1. Cs2KSiF7 in P4/mbm: ML-r2SCAN+rVV10 effective mass (holes) 4 m_e
2. YPtP in P-6m2: ML-r2SCAN plasma frequency ωp 4.3 eV
3. Ba3Pd3Sn in Cmcm, (112) surface: ML-r2SCAN E_vac − EF 2.5 eV
4. GaIr₁₆Rh₃Pb₂W₂ in P3̄m1: ML-r2SCAN formation enthalpy -0.2 eV atom⁻¹
5. cubic VN(100) on top of cubic TbHg(100): ML-r2SCAN+rVV10 (remark: this method failed a lab check) work of separation per unit area 2.6 J/m²
6. amorphous lead aluminum magnesium oxide (Al/(Pb+Al+Mg) = 0.13, Mg/(Pb+Al+Mg) = 0.11): ML-r2SCAN with HSE06's shift (remark: a learned potential made the glass; this method failed a lab check) estimated Eg (Tauc) 2.8 eV
7. TiS₂/PdSe₂ monolayer junction: ML-r2SCAN+rVV10 unrelaxed work of separation W_sep 0.3 J/m²
8. amorphous In–As–Te–S (32 at.% In, 6 at.% As, 31 at.% Te and 31 at.% S): ML-r2SCAN+rVV10 (remark: a learned potential made the glass) modulus of elasticity in tension 29 GPa